Approximate values from a learned model for known or invented materials (not simulated directly).

Calculations on the (021) Ba4InCrO8 surface (Cmmm) (from the bulk band edges) with ML-HSE06 hybrid DFT yield an ionization potential (IP) of 4.29 eV.

With ML-r²SCAN+rVV10, we obtain for the (100) surface of PdGdO4 (P21/c) a vacuum work function of 5.97 eV.

Calculations on MnAuO(AsO4) (Pnnm) with ML-r²SCAN+U+rVV10 yield a predicted bandgap of 0.53 eV.

With ML-r2SCAN meta-GGA, we obtain for amorphous Cd27Ag13Se60 (remark: a learned potential made the glass) an εs of 17.8.

Calculations on a Ni contact on ZnTe (110) with ML-r2SCAN meta-GGA yield an interface energy of 1.33 J/m².

Calculations on KGdCuO3 (Immm) with ML-r²SCAN+U and HSE06 yield a total (electronic + ionic) dielectric constant of 12.2.

Calculations on the (11-20) surface of SiC (R3m) with ML-r2SCAN meta-GGA yield an adsorption energy E_ads of N at the r2SCAN level of 0.22 eV.

Calculations on Mg2Mn3NiH6 (I4/mmm) with ML-r2SCAN meta-GGA yield a G-modulus of 52 GPa.

Calculations on LiAl2O4 (C2/m) with ML-HSE06 hybrid DFT yield a predicted bandgap of 4.91 eV.

Calculations on OH2TaF5 (P2_1) with ML-r²SCAN+rVV10 yield an electron effective mass m* of 10.5 m₀.

With ML-HSE06 hybrid DFT, we obtain for the (21-31) surface of Fe6MoO12 (R-3) (from the bulk band edges) an ionization potential (IP) of 7.78 eV.

Calculations on Ca3PdSe2S2 (P3_1) with ML-G0W0 with spin-orbit coupling yield a predicted bandgap of 1.34 eV.

Calculations on Yb3NiO6 (Cmc2_1) with ML-r2SCAN meta-GGA yield a plasma energy ħω_p of 0.41 eV.

With ML-r2SCAN meta-GGA, we obtain for LiTiO3 (R3) a hole eff. mass of 4.4 m₀.

With ML-HSE06 hybrid DFT, we obtain for Na2Cd3Cl8 (C2/m) a predicted bandgap of 5.09 eV.

With ML-r2SCAN meta-GGA, we obtain for Cs2AgCd (Pmm2) a heat of formation of -0.02 eV/atom.

With ML-r2SCAN meta-GGA, we obtain for amorphous silicon yttrium oxide (Si0.87Y0.13O1.935) (remark: a learned potential made the glass) an E_form of -3.01 eV/atom.

Calculations on amorphous scandium silicon oxide (Sc0.82Si0.18O1.59) with ML-r²SCAN+rVV10 (remark: a learned potential made the glass) yield a Young's modulus E of 124 GPa.

Calculations on LaScO3 (100) [Pnma] on an InP (110) [F-43m] substrate with ML-r²SCAN+rVV10 (remark: this method failed a lab check) yield a work of separation (WoS) of 1.19 J/m².

With ML-r²SCAN+rVV10 with HSE06 band edges, we obtain for Zr2Ni (211) [I4/mcm] deposited on Sc2Si2O7 (010) [C2/m] (remark: this method failed a lab check) an n-type Schottky barrier of 1.53 eV.

With ML-r2SCAN meta-GGA, we obtain for SmPdGa (Pnma) an electrical resistivity at 300 K of 58 micro-ohm cm.

Calculations on the (101) surface of CaZr2WO8 (I-42m) (from the bulk band edges) with ML-HSE06 hybrid DFT yield an ionization potential (IP) of 7.32 eV.

With ML-r²SCAN+rVV10, we obtain for 1L-GaS/Ru (10-11) an unrelaxed separation energy per unit area of 1.32 J/m².

With an ML model of a learned potential, we obtain for amorphous As-S-Ga-Se (36 at.% S, 9 at.% Ga and 9 at.% Se, balance As) a ρ of 3.72 g/cm³.

Calculations on Y4GaSn3Pd4 (Pbcn) with ML-r2SCAN meta-GGA yield an electrical resistivity at 300 K of 54 micro-ohm cm.

Calculations on CsYTe2 (R-3m) with ML-r²SCAN+rVV10, without spin-orbit coupling, averaged at 300 K, over all directions yield an avg. mh* of 0.54 m₀.

With ML-r²SCAN+rVV10, we obtain for Cu3Au (111) on anti-rutile-structured Ti2N (101) (remark: this method failed a lab check) an interfacial cleavage energy of 2.83 J/m².

Calculations on amorphous Se-As-Ga-Te (23 at.% As, 22 at.% Ga and 22 at.% Te, balance Se) with ML-HSE06 hybrid DFT (remark: a learned potential made the glass) yield a predicted band gap excluding tail states of 1.79 eV.

Calculations on AuSc (P63/mmc) with ML-r2SCAN meta-GGA yield a heat of formation of -0.82 eV/atom.

Calculations on I-42m Cu2CdSnTe4(101) on Fd-3m ZrW2(111), fit 2 with ML-r²SCAN+rVV10 (remark: this method failed a lab check) yield a work of separation (WoS) of 3.13 J/m².

With ML-HSE06 with spin–orbit coupling, we obtain for the HgxMg1−xSe (x = 0.1875)/In0.0625Al0.375Ga0.5625As0.1875P0.8125 heterojunction on InP(110) (remark: this method failed a lab check) a conduction band lineup (In0.0625Al0.375Ga0.5625As0.1875P0.8125 measured from Hg0.1875Mg0.8125Se) of 0.02 eV.

With an ML model of a dielectric-dependent hybrid with spin–orbit coupling, we obtain for the β-Al1.25In0.25Ga0.5O3/β-(AlxGa1−x)2O3 (x = 0.125) heterojunction on β-Al1.25Ga0.75O3(010) (remark: this method failed a lab check) a conduction band lineup (β-Al0.25Ga1.75O3 measured from β-Al1.25In0.25Ga0.5O3) of -0.47 eV.